Estimates, from a fitted model

Columns: ML-estimated average volume per atom [Å³]; ML-estimated heat of formation [eV/atom]
H2Mo3O12Th 13.21 -2.2
NpFeP (space group Pnma) 16.37 -0.9
CaAgUS3 22.4 -1.6
UScSe 22.4 -1.1
Eu0.08Sr0.92Po 39.3 -1.7
Pa2Bi 26.7 -0.29
Na2U2Si0.2C0.8O8F2 14.82 -2.9
Rb2ThBr4Se4 34.1 -1.4